Machine-learning estimates.

Calculations on a neutral Mn vacancy in Mn3Ge (P63/mmc) (Mn-rich) with ML-r2SCAN yield a defect formation energy without geometry optimisation of 0.87 eV. Calculations on the neutral Zn vacancy (VZn) in S2 Sr1 Zn1 (I-42d) (Zn-rich limit) with ML-r2SCAN yield a defect formation energy without geometry optimisation of 4.30 eV. Calculations on the neutral Si vacancy (VSi) in tetragonal pentatungsten trisilicide (Si-rich limit) with ML-r2SCAN yield a defect formation energy without geometry optimisation of 1.85 eV. With ML-r2SCAN, we obtain for the neutral Bi vacancy (VBi) in Bi2 Ca1 O6 Sn1 (R3) (Bi-rich limit) a defect formation energy without geometry optimisation of 7.7 eV. Calculations on a neutral Pt vacancy in NdNi2Pt3 (P6/mmm) (Pt-rich) with ML-r2SCAN yield a defect formation energy without geometry optimisation of 2.30 eV. With ML-r2SCAN, we obtain for a neutral Tb vacancy in Tb6Ni2Sn (Immm) (Tb-rich) a defect formation energy without geometry optimisation of 2.07 eV. Calculations on the neutral Ca vacancy (VCa) in Ca1 P2 S6 W1 (P2/c) (Ca-rich limit) with ML-r2SCAN+rVV10 yield a defect formation energy without geometry optimisation of 6.6 eV. Calculations on the neutral Nd vacancy (VNd) in Ag1 Ba1 Nd1 S3 (Imm2) (Nd-rich limit) with ML-r2SCAN yield a defect formation energy without geometry optimisation of 9.3 eV. Calculations on the neutral La vacancy (VLa) in As10 La6 Sc1 Y1 (P63mc) (La-rich limit) with ML-r2SCAN+rVV10 yield a defect formation energy without geometry optimisation of 7.0 eV. With ML-r2SCAN, we obtain for the neutral C vacancy (VC) in yttrium nickel borocarbide (YNi2B2C) (I4/mmm) (C-rich limit) a defect formation energy without geometry optimisation of 1.07 eV. Calculations on a neutral P vacancy in Y4GeP3 (Pm-3m) (P-rich) with ML-r2SCAN+rVV10 yield a defect formation energy without geometry optimisation of 3.63 eV. With ML-r2SCAN, we obtain for the neutral Ba vacancy (VBa) in barium fluoride phosphate (Ba5(PO4)3F) (P63/m) (Ba-rich limit) a defect formation energy without geometry optimisation of 11.6 eV. Calculations on the neutral Y vacancy (VY) in Sc2 Y1 (P6/mmm) (Y-rich limit) with ML-r2SCAN yield a defect formation energy without geometry optimisation of 2.39 eV. With ML-r2SCAN, we obtain for the neutral O vacancy (VO) in B4 O5 S1 (C2) (O-rich limit) a defect formation energy without geometry optimisation of 6.9 eV. Calculations on the neutral Nb vacancy (VNb) in Ge1 Ho1 Nb1 (P4/nmm) (Nb-rich limit) with ML-r2SCAN yield a defect formation energy without geometry optimisation of 2.69 eV. Calculations on the neutral Sc vacancy (VSc) in Au5 Ir6 Sc1 (Cmmm) (Sc-rich limit) with ML-r2SCAN yield a defect formation energy without geometry optimisation of 4.56 eV.